Surrogate-model predictions

1. film of Ta2Ni(110) on Co2B(110): surrogate r²SCAN+rVV10 work per unit area to separate the interface into two free surfaces 5.4 J m⁻²
2. film of ZrRu(111) on AlAs(111)A: surrogate r²SCAN+rVV10 (remark: this method failed a lab check: work of separation) work per unit area to separate the interface into two free surfaces 3.5 J m⁻²
3. P6/mmm YCu5(10-10) on R3m Sb2TeSe2(0001): surrogate r²SCAN+rVV10 (remark: this method failed a lab check: work of separation) work per unit area to separate the interface into two free surfaces 1.7 J m⁻²
4. film of InSb(100) on MgBr2(0001): surrogate r²SCAN+rVV10 work per unit area to separate the interface into two free surfaces 0.17 J m⁻²
5. film of SrTl(100) on Y3Ge5(001): surrogate r²SCAN+rVV10 work per unit area to separate the interface into two free surfaces 1.55 J m⁻²
6. film of Co2Si(101) on CuRhO2(10-14): surrogate r²SCAN+rVV10 (remark: this method failed a lab check: work of separation) work per unit area to separate the interface into two free surfaces 3.28 J m⁻²
7. film of V8N(110) on Ru2B3(10-10): surrogate r²SCAN+rVV10 work per unit area to separate the interface into two free surfaces 6.09 J m⁻²
8. film of Si(111) on Na2S(111): surrogate r²SCAN+rVV10 work per unit area to separate the interface into two free surfaces 0.58 J m⁻²